# A fitted model's guesses for possibly hypothetical materials

Q: What does ML-r²SCAN give for Ba<sub>2</sub>MgNi<sub>3</sub>SnRh<sub>3</sub> (space group No. 139)?
A: The formation energy from the elements is -0.24 eV per atom.

Q: What does ML-r²SCAN give for Zr<sub>4</sub>Pt<sub>3</sub>Ni (space group No. 229)?
A: The formation energy from the elements is -0.83 eV per atom.

Task: estimate the ML-r²SCAN result for Ca9La3Ni2Au4 (space group P-1).
Answer: formation energy from the elements -0.41 eV per atom

Q: What does ML-HSE06 give for LiMgFeBi<sub>3</sub> (space group No. 5)?
A: The formation energy from the elements is -0.09 eV per atom.

Task: estimate the ML-r²SCAN result for BaLa3Sc2B5O14 (space group R32).
Answer: formation energy from the elements -3.20 eV per atom

Q: What does ML-r²SCAN give for NaSr<sub>4</sub>YAs<sub>4</sub> (space group No. 12)?
A: The formation energy from the elements is -1.24 eV per atom.

Task: estimate the ML-r²SCAN result for TiV<sub>2</sub>B<sub>6</sub> (space group No. 191).
Answer: formation energy from the elements -0.87 eV per atom

Q: What does ML-r²SCAN give for CuCdZn<sub>2</sub>Se<sub>4</sub> (space group No. 121)?
A: The formation energy from the elements is -0.61 eV per atom.

Q: What does ML-r2SCAN+rVV10 give for FeW<sub>2</sub>O<sub>8</sub>(O<sub>2</sub>) (space group No. 2)?
A: The formation energy from the elements is -1.65 eV per atom.

Task: estimate the ML-r²SCAN result for Y6Hf3AgSn8Pd5 (space group P21/c).
Answer: formation energy from the elements -0.83 eV per atom

Q: What does ML-r²SCAN give for MnAs<sub>3</sub>Ge (space group No. 166)?
A: The formation energy from the elements is -0.07 eV per atom.

Q: What does ML-r²SCAN give for Sc<sub>12</sub>PdIn<sub>3</sub> (space group No. 65)?
A: The formation energy from the elements is -0.34 eV per atom.

Q: What does ML-r²SCAN give for MnRu<sub>2</sub>Cu (space group No. 225)?
A: The formation energy from the elements is 0.12 eV per atom.

Q: What does ML-r2SCAN+rVV10 give for LiBi<sub>3</sub>Te<sub>4</sub> (space group No. 139)?
A: The formation energy from the elements is -0.31 eV per atom.

Q: What does ML-r²SCAN give for YCo<sub>2</sub>Ge (space group No. 62)?
A: The formation energy from the elements is -0.36 eV per atom.

Task: estimate the ML-r²SCAN result for Ba2Y2S5 (space group Pbam).
Answer: formation energy from the elements -2.43 eV per atom

Q: What does ML-r2SCAN+rVV10 give for K<sub>2</sub>ZrSe<sub>3</sub> (space group No. 36)?
A: The formation energy from the elements is -1.54 eV per atom.

Task: estimate the ML-r2SCAN+rVV10 result for Li<sub>2</sub>MgSnTe<sub>4</sub> (space group No. 10).
Answer: formation energy from the elements -0.75 eV per atom

Task: estimate the ML-r2SCAN+rVV10 result for Cs<sub>4</sub>Au<sub>2</sub>BiSb (space group No. 38).
Answer: formation energy from the elements -0.56 eV per atom

Task: estimate the ML-r²SCAN result for Rb2PbO3 (space group Cmcm).
Answer: formation energy from the elements -1.36 eV per atom

Q: What does ML-r2SCAN+rVV10 give for ZnAl<sub>2</sub>As<sub>2</sub> (space group No. 25)?
A: The formation energy from the elements is -0.31 eV per atom.

Task: estimate the ML-r²SCAN result for CaAgAu<sub>4</sub> (space group No. 216).
Answer: formation energy from the elements -0.41 eV per atom

Task: estimate the ML-HSE06+D3 result for Bi3CuO5 (space group P21/m).
Answer: formation energy from the elements -1.03 eV per atom

Q: What does ML-r²SCAN give for Cd<sub>2</sub>Ir<sub>5</sub>Zn<sub>5</sub> (space group No. 47)?
A: The formation energy from the elements is -0.12 eV per atom.